Neural-network predictions for known or invented materials (not first-principles results):

amorphous Si5Ge4S87Se4 | ML-r²SCAN with HSE06's shift (remark: a learned potential made the glass; this method failed a lab check) | estimated E_Tauc: 2.38 eV